Rough figures, taken from calculations and perturbed at random

Formula & Symmetry & System & Theory & Remark & Result \\
\hline
monoclinic HfO2 & P21/c & Si_Hf-Li_i pair & approximate HSE06 & some electrons of Si_Hf(-2) may be the host's own & reaction energy gain for Si_Hf(-2) + Li_i(+1) → Si_Hf–Li_i(-1) 1.37 eV \\
β-Ga2O3 & C2/m & Hf on Ga's site next to Li on Ga's site & approximate HSE06 & - & fixed-charge binding energy (q = +2) 0.03 eV \\
zircon-type HfSiO4 & - & complex of B replacing a Si atom and B on the Si site & approximate HSE06 & the host may rearrange around B_Si–B_Si(+1); a lower state of B_Si–B_Si(+1) may be missing & transition level above valence band (+1/-2) 1.6 eV \\
low quartz (SiO2) & - & Ge on Si's site next to a vacancy of O & approximate HSE06 & the host may rearrange around Ge_Si–v_O(-2) & binding energy (positive if they attract) (Ge_Si(-1) + v_O(-1) → Ge_Si–v_O(-2)) 2.02 eV \\